Surrogate-model predictions

| Crystal | Space group | Case | Theory | Binding energy of the complex formed via Mo_Hf(+1) + H_i(+1) → Mo_Hf–H_i(+2) [eV] |
|---|---|---|---|---|
| monoclinic HfO2 | P21/c | hydrogen interstitial beside a molybdenum atom occupying a hafnium site | ML-predicted HSE06 | -0.19 |